# Estimates from a network trained on simulations for real and hypothetical materials (not calculations)

Pb3O(OH)2I2 (C2/m); ML-r2SCAN shifted to the HSE06 gap+SOC; optical anisotropy Δn in the long-wavelength limit: 0.156
Na₂₀Nb₄Te₃SeO₈ (R3m); ML-r2SCAN shifted to the HSE06 gap; optical anisotropy Δn in the long-wavelength limit: 0.096
C₁₉H₁₅Bi₃O₂ (P1̄); ML-r2SCAN+rVV10 shifted to the HSE06 gap; optical anisotropy Δn in the long-wavelength limit: 0.213
Gd₂Mg₂O₅ (P2₁/m); ML-r2SCAN shifted to the HSE06 gap; optical anisotropy Δn in the long-wavelength limit: 0.038
SrCoTeO₅ (C2/c); ML-r2SCAN+U shifted to the HSE06 gap; optical anisotropy Δn in the long-wavelength limit: 0.045
RuO2F3 (Pc); ML-r2SCAN+rVV10 shifted to the HSE06 gap; optical anisotropy Δn in the long-wavelength limit: 0.28
C₃H₆N₈Na₂O₄ (P1̄); ML-r2SCAN+rVV10 shifted to the HSE06 gap; optical anisotropy Δn in the long-wavelength limit: 0.41
NH2SeF5 (P21); ML-r2SCAN+rVV10 shifted to the HSE06 gap; optical anisotropy Δn in the long-wavelength limit: 0.054
Na₂PtTeO₆ (P3̄1c); ML-r2SCAN shifted to the HSE06 gap; optical anisotropy Δn in the long-wavelength limit: 0.215
Y₃NpO₆ (R3̄); ML-r2SCAN shifted to the HSE06 gap; optical anisotropy Δn in the long-wavelength limit: 0.036
C₁₂H₁₁N₂O₈Sc (P2₁/m); ML-r2SCAN+rVV10 shifted to the HSE06 gap; optical anisotropy Δn in the long-wavelength limit: 0.31
Ba₂(CN₂)F₂ (P3̄m1); ML-r2SCAN shifted to the HSE06 gap; optical anisotropy Δn in the long-wavelength limit: 0.247
NaBaCuF₆ (P312); ML-r2SCAN shifted to the HSE06 gap; optical anisotropy Δn in the long-wavelength limit: 0.0049
Sr₃Ca₉Fe₂SbN₉ (I4₁/amd); ML-r2SCAN+rVV10 shifted to the HSE06 gap; optical anisotropy Δn in the long-wavelength limit: 0.108
CaMgTi₄O₁₀ (P3); ML-r2SCAN+U shifted to the HSE06 gap; optical anisotropy Δn in the long-wavelength limit: 0.103
K₅MgZn₆CoH₂₂ (P312); ML-r2SCAN shifted to the HSE06 gap; optical anisotropy Δn in the long-wavelength limit: 0.031
B₆H₇BrO₄ (P1̄); ML-r2SCAN+rVV10 shifted to the HSE06 gap; optical anisotropy Δn in the long-wavelength limit: 0.150
Mn₂ZrWO₈ (Cmmm); ML-r2SCAN+U shifted to the HSE06 gap; optical anisotropy Δn in the long-wavelength limit: 0.32
AgVAsO₆ (C2/c); ML-r2SCAN shifted to the HSE06 gap; optical anisotropy Δn in the long-wavelength limit: 0.49
Ca₆Fe₅O₁₅ (P1); ML-r2SCAN+U shifted to the HSE06 gap; optical anisotropy Δn in the long-wavelength limit: 0.30
ZnPtO₂ (Pmna); ML-r2SCAN shifted to the HSE06 gap; optical anisotropy Δn in the long-wavelength limit: 0.28
ordered Hg₀.₅Zn₀.₅Se (I4̄2d); ML-r2SCAN+rVV10 shifted to the HSE06 gap; optical anisotropy Δn in the long-wavelength limit: 0.0267
Ba4Cu3TiO9 (Pccn); ML-r2SCAN shifted to the HSE06 gap; optical anisotropy Δn in the long-wavelength limit: 0.31
Cs₈Fe₄Se₃S₄O (R32); ML-r2SCAN+rVV10 shifted to the HSE06 gap; optical anisotropy Δn in the long-wavelength limit: 0.141